Surrogate-model predictions

Calculations on a Lu–Ti defect pair ($\mathrm{Lu_{Hf}}$–$\mathrm{Ti_{Hf}}$) in polar orthorhombic hafnia [Pca2$_{1}$] with ML-estimated HSE06 yield an E$_{b}$ ($\mathrm{Lu_{Hf}}$[-] + $\mathrm{Ti_{Hf}}$[0] ⇌ ($\mathrm{Lu_{Hf}}$–$\mathrm{Ti_{Hf}}$)[-], isolated defects minus complex) of 0.12 eV.

Calculations on interstitial Cl next to interstitial Ga in wurtzite GaN [P63mc] with ML-estimated HSE06 yield an E$_{b}$ ($\mathrm{Cl_{i}}$[+] + $\mathrm{Ga_{i}}$[2+] ⇌ ($\mathrm{Cl_{i}}$–$\mathrm{Ga_{i}}$)[3+], isolated defects minus complex) of 0.23 eV.

Calculations on a F–Re defect pair ($\mathrm{F_{O}}$–$\mathrm{Re_{Zr}}$) in ordered Hf$_{0.5}$Zr$_{0.5}$O$_{2}$ [Pc] (modeled as an ordered alloy) with ML-predicted HSE06 yield an E$_{b}$ ($\mathrm{F_{O}}$[+] + $\mathrm{Re_{Zr}}$[2-] ⇌ ($\mathrm{F_{O}}$–$\mathrm{Re_{Zr}}$)[-], isolated defects minus complex) of 0.48 eV.

Calculations on a Cl–Y defect pair ($\mathrm{Cl_{O}}$–$\mathrm{Y_{Al}}$) in theta-aluminum oxide with ML-predicted HSE06 yield an E$_{b}$ (neutral pair from neutral constituents, isolated defects minus complex) of 0.47 eV.

Calculations on an Al–N defect pair ($\mathrm{Al_{In}}$–$\mathrm{N_{O}}$) in IGZO [P2/m] (modeled as an ordered alloy) with estimated HSE06 yield an E$_{b}$ ($\mathrm{Al_{In}}$[0] + $\mathrm{N_{O}}$[5+] ⇌ ($\mathrm{Al_{In}}$–$\mathrm{N_{O}}$)[5+], isolated defects minus complex) of 0.74 eV.

Calculations on an O–Cr defect pair ($\mathrm{O_{P}}$–$\mathrm{Cr_{i}}$) in indium(III) phosphide with ML-predicted HSE06 yield an E$_{b}$ (neutral pair from neutral constituents, isolated defects minus complex) of 0.68 eV.

Calculations on N on O's site next to Ti on La's site in hexagonal La2O3 [P-3m1] with surrogate HSE06 yield an E$_{b}$ ($\mathrm{N_{O}}$[+] + $\mathrm{Ti_{La}}$[+] ⇌ ($\mathrm{N_{O}}$–$\mathrm{Ti_{La}}$)[2+], isolated defects minus complex) of 0.72 eV.

Calculations on a Na–K defect pair ($\mathrm{Na_{Si}}$–$\mathrm{K_{i}}$) in low quartz (silicon dioxide) with surrogate HSE06 yield an E$_{b}$ (Fermi energy at the valence band edge, isolated defects minus complex) of -0.15 eV.

With ML-estimated HSE06, we obtain for an As–Te defect pair ($\mathrm{As_{Si}}$–$\mathrm{Te_{C}}$) in 4H-silicon carbide an E$_{b}$ (neutral pair from neutral constituents, isolated defects minus complex) of 0.55 eV.

With ML-estimated HSE06, we obtain for Ga on Zn's site next to interstitial C in wurtzite ZnO [P63mc] an E$_{b}$ ($\mathrm{Ga_{Zn}}$[+] + $\mathrm{C_{i}}$[2+] ⇌ ($\mathrm{Ga_{Zn}}$–$\mathrm{C_{i}}$)[3+], isolated defects minus complex) of -1.18 eV.

Calculations on a Ca–P defect pair ($\mathrm{Ca_{Y}}$–$\mathrm{P_{O}}$) in cubic yttria [Ia$\bar{3}$] with ML-predicted HSE06 yield an E$_{b}$ ($\mathrm{Ca_{Y}}$[-] + $\mathrm{P_{O}}$[+] ⇌ ($\mathrm{Ca_{Y}}$–$\mathrm{P_{O}}$)[0], isolated defects minus complex) of 0.7 eV.

Calculations on a Be–K defect pair ($\mathrm{Be_{W}}$–$\mathrm{K_{i}}$) in 2H-tungsten disulphide with estimated HSE06 yield an E$_{b}$ (neutral pair from neutral constituents, isolated defects minus complex) of 2.22 eV.

With ML-predicted HSE06, we obtain for a F–Nb defect pair ($\mathrm{F_{O}}$–$\mathrm{Nb_{Mg}}$) in magnesia an E$_{b}$ ($\mathrm{F_{O}}$[+] + $\mathrm{Nb_{Mg}}$[0] + 2 e⁻ ⇌ ($\mathrm{F_{O}}$–$\mathrm{Nb_{Mg}}$)[-], isolated defects minus complex) of 0.67 eV.

With estimated HSE06, we obtain for Ba on Ga's site next to Lu on Ga's site in zinc-blende GaP [F-43m] an E$_{b}$ (neutral pair from neutral constituents, isolated defects minus complex) of 0.11 eV.

With ML-estimated HSE06, we obtain for a F–Cl defect pair ($\mathrm{F_{Sb}}$–$\mathrm{Cl_{i}}$) in gallium antimonide an E$_{b}$ ($\mathrm{F_{Sb}}$[0] + $\mathrm{Cl_{i}}$[-] ⇌ ($\mathrm{F_{Sb}}$–$\mathrm{Cl_{i}}$)[-], isolated defects minus complex) of 1.27 eV.

With ML-predicted HSE06, we obtain for a C–Cu defect pair ($\mathrm{C_{O}}$–$\mathrm{Cu_{i}}$) in α-quartz germania [P3$_{1}$21] an E$_{b}$ (neutral pair from neutral constituents, isolated defects minus complex) of 2.93 eV.